Estimates for ideal, clean interfaces

With ML-predicted r2SCAN+rVV10, we obtain for a cubic BaNbO₃ (100)/tetragonal MoSi₂ (001) junction a work of separation of 1.86 J/m².
With ML-predicted r2SCAN+rVV10, we obtain for Fm-3m Pt(100) on Fd-3m Fe3O4(100) a work of separation of 3.37 J/m².
With ML-predicted r2SCAN+rVV10, we obtain for a rhombohedral Y₂C (0001)/zircon-type GdVO₄ (100) junction (remark: this method failed a lab check: work of separation) a work of separation of 2.41 J/m².
Calculations on P63/mmc Hf(10-10) on P42/mnm SnO2(110) with ML-predicted r2SCAN+rVV10 (remark: this method failed a lab check: work of separation) yield a work of separation of 3.68 J/m².